Learned estimates of DFT results for known or invented materials (not first-principles results).

[ML-r²SCAN] non-crystalline Ti₂₈.₃Ba₇.₅O₆₄.₂ (remark: a learned potential made the glass): dielectric constant κ (static) = 24.3
[ML-r²SCAN] non-crystalline ZrCuMoN (atomic ratio Zr:Cu:Mo:N = 33:27:26:14) (remark: a learned potential made the glass): formation energy per atom = -0.29 eV atom⁻¹
[ML-r2SCAN+rVV10] P63/mmc Zn(0001) on P6/mmm MgB2(10-11), fit 3 (remark: this method failed a lab check): interfacial work of separation = 1.61 J m⁻²
[ML-r2SCAN+rVV10] Tm₂GeTe₄ (Fd3̄m): m_h* = 0.44 m_e
[an ML model of a dielectric-dependent hybrid with spin–orbit coupling] SrHfO₃/Y₀.₅Bi₀.₅ScO₃ heterojunction on a (001) KTaO₃ substrate (remark: this method failed a lab check): CBM of Y₀.₅Bi₀.₅ScO₃ relative to SrHfO₃ = -0.71 eV
[ML-r2SCAN+D4] Tm2CdO2Br4 (P-3m1), temperature: 300: mean κ_lat at 300 K with no phonon–isotope scattering (r2SCAN phonon BTE) = 5.6 W m-1 K-1
[ML-r2SCAN+rVV10] monolayer WSSe (S side down) on Rh(111): unrelaxed work of separation W_sep = 1.43 J m⁻²
[ML-r2SCAN with HSE06 band edges] LaRu₂ on GaN(0001̄) (remark: this method failed a lab check): barrier height Φ_Bn = 1.49 eV